According to ML-r²SCAN with HSE06 band edges, a Ni interstitial (Niᵢ) in Sr₂NbN₃ in C2/c (in the growth that favours it most) (remark: further charges may be stable) has a formation energy with Fermi level in mid gap of 1.8 eV. According to ML-r²SCAN with HSE06 band edges, Mg on the Se site (Mg_Se) in Mg₃MnZn₂Se₄S₂ in Imm2 (in the growth that favours it most) (remark: further charges may be stable) has a formation energy with Fermi level in mid gap of 3.2 eV. At the ML-r²SCAN+rVV10 with HSE06 band edges level, a P dopant on a S site (P_S) in Pb₄SnS₅ in R3̄m (in the growth that favours it most) (remark: further charges may be stable) shows a formation energy with Fermi level in mid gap of 0.3 eV. At the ML-r²SCAN with HSE06 band edges level, a Zn dopant on a Hf site (Zn_Hf) in Hf₃O₃N₂ in Cm (in the growth that favours it most) (remark: further charges may be stable) shows a formation energy with Fermi level in mid gap of 3.0 eV. According to ML-r²SCAN with HSE06 band edges, Fe on Ca's site in CaAl2O(BO3)2 in R-3c (in the growth that favours it most) (remark: further charges may be stable) has a formation energy with Fermi level in mid gap of 1.9 eV. At the ML-r²SCAN+rVV10 with HSE06 band edges level, a Na dopant on a Cd site (Na_Cd) in ordered Mg₀.₂₅Cd₀.₅Zn₀.₂₅Te in I4̄ (in the growth that favours it most) (remark: further charges may be stable) shows a formation energy with Fermi level in mid gap of 0.4 eV. At the ML-r²SCAN with HSE06 band edges level, a Mg dopant on a Na site (Mg_Na) in Na₂HgO₂ in I4/mmm (in the growth that favours it most) (remark: further charges may be stable) shows a formation energy with Fermi level in mid gap of 0.7 eV. At the ML-r²SCAN with HSE06 band edges level, Mg on Y's site in Y3ScS6 in R3 (in the growth that favours it most) (remark: further charges may be stable) shows a formation energy with Fermi level in mid gap of 0.3 eV. According to ML-r²SCAN+rVV10 with HSE06 band edges, a Se dopant on a Te site (Se_Te) in YAgTe₂ in P4̄2₁m (in the growth that favours it most) (remark: further charges may be stable) has a formation energy with Fermi level in mid gap of 0.2 eV. At the ML model of the study of a defect (r²SCAN, against HSE06's band edges, with one trapped carrier's self-interaction removed) level, interstitial C in Lu2Hf2O7 in C2/m (remark: further charges may be stable) shows a defect's formation energy in mid-gap, under the growth that favours it of 4.2 eV. At the ML-r²SCAN with HSE06 band edges level, C on Bi's site in Ti2Ni2AlBi in I-42d (in the growth that favours it most) (remark: further charges may be stable) shows a formation energy with Fermi level in mid gap of 5.8 eV. According to ML-r²SCAN+rVV10 with HSE06 band edges, Y on the Au site (Y_Au) in CaYAuTe₃ in Cmcm (in the growth that favours it most) (remark: further charges may be stable) has a formation energy with Fermi level in mid gap of 3.0 eV.